Task: estimate the ML-r2SCAN+rVV10 result for Si0.51Ge0.49Ox glass (remark: a learned potential made the glass).
Answer: volumetric mass density 2.91 g/cc

Task: estimate the ML-r2SCAN+rVV10 result for scandium oxynitride glass (ScO0.766N0.49) (remark: a learned potential made the glass).
Answer: volumetric mass density 3.82 g/cc

Task: estimate the ML-r2SCAN+rVV10 result for silicon calcium aluminum oxynitride glass (Si0.37Ca0.35Al0.28O0.902N0.405) (remark: a learned potential made the glass).
Answer: volumetric mass density 2.91 g/cc

Task: estimate the ML-r2SCAN+rVV10 result for amorphous Nb27Ag5Se68 (remark: a learned potential made the glass).
Answer: volumetric mass density 5.06 g/cc

Task: estimate the ML-r2SCAN+rVV10 result for Sr0.76Zr0.24Ox glass (remark: a learned potential made the glass).
Answer: volumetric mass density 4.61 g/cc

Q: What does ML-r2SCAN give for amorphous Ti67B26Ca7 (remark: a learned potential made the glass)?
A: The volumetric mass density is 4.01 g/cc.

Q: What does ML-r2SCAN+rVV10 give for Te0.66S0.21Ti0.13 glass (remark: a learned potential made the glass)?
A: The volumetric mass density is 4.98 g/cc.

Task: estimate the ML-r2SCAN+rVV10 result for Zn0.69Mg0.31Ox glass (remark: a learned potential made the glass).
Answer: volumetric mass density 4.70 g/cc

Q: What does ML-r2SCAN give for Fe0.49Sc0.2Si0.2B0.11 glass (remark: a learned potential made the glass)?
A: The volumetric mass density is 5.34 g/cc.

Task: estimate the ML-r2SCAN+rVV10 result for Ti0.3Ge0.29Sr0.22Zr0.19O1.78 glass (remark: a learned potential made the glass).
Answer: volumetric mass density 4.40 g/cc

Q: What does ML-r2SCAN+rVV10 give for amorphous Ge28Si18Sb5W49 (remark: a learned potential made the glass)?
A: The volumetric mass density is 12.19 g/cc.

Q: What does ML-r2SCAN+rVV10 give for silicon-arsenic glass (75 at.% Si and 25 at.% As) (remark: a learned potential made the glass)?
A: The volumetric mass density is 3.64 g/cc.

Task: estimate the ML-r2SCAN result for Mg0.53Ni0.33Ti0.14 glass (remark: a learned potential made the glass).
Answer: volumetric mass density 3.80 g/cc

Q: What does ML-r2SCAN+rVV10 give for Al0.48Si0.23Zr0.21Ti0.08O1.76 glass (remark: a learned potential made the glass)?
A: The volumetric mass density is 3.53 g/cc.

Q: What does ML-r2SCAN+rVV10 give for Sn0.37Zr0.34Si0.23W0.06O2.06 glass (remark: a learned potential made the glass)?
A: The volumetric mass density is 5.19 g/cc.

Task: estimate the ML-r2SCAN+rVV10 result for zirconium barium oxynitride glass (Zr0.71Ba0.29O1.041N0.446) (remark: a learned potential made the glass).
Answer: volumetric mass density 5.35 g/cc

Task: estimate the ML-r2SCAN+rVV10 result for W0.64Ti0.21Hf0.15O2.64 glass (remark: a learned potential made the glass).
Answer: volumetric mass density 5.56 g/cc

Task: estimate the ML-r2SCAN result for Fe0.49P0.3Mo0.12B0.09 glass (remark: a learned potential made the glass).
Answer: volumetric mass density 6.82 g/cc

Task: estimate the ML-r2SCAN+rVV10 result for hafnium lanthanum silicon oxynitride glass (Hf0.47La0.27Si0.26O1.156N0.472) (remark: a learned potential made the glass).
Answer: volumetric mass density 7.08 g/cc

Q: What does ML-r2SCAN+rVV10 give for amorphous Ta77Sc23 oxide (remark: a learned potential made the glass)?
A: The volumetric mass density is 7.09 g/cc.

Task: estimate the ML-r2SCAN+rVV10 result for amorphous Ge36Sb22Si10Te32 (remark: a learned potential made the glass).
Answer: volumetric mass density 5.34 g/cc

Task: estimate the ML-r2SCAN+rVV10 result for Al0.41Ta0.31Hf0.28O1.95 glass (remark: a learned potential made the glass).
Answer: volumetric mass density 6.85 g/cc

Q: What does ML-r2SCAN+rVV10 give for silicon magnesium oxynitride glass (Si0.63Mg0.37O1.397N0.155) (remark: a learned potential made the glass)?
A: The volumetric mass density is 2.69 g/cc.

Q: What does ML-r2SCAN give for amorphous Ni74Zr26 (remark: a learned potential made the glass)?
A: The volumetric mass density is 8.38 g/cc.